Estimated by a model fitted to DFT

## Zr-ended orthorhombic perovskite-type SrZrO3(010) with an Au(111) overlayer
surrogate r2SCAN+rVV10 results
remark: this method failed a lab check: a work of adhesion's change between two substrates
work of separation: 0.96 J/m²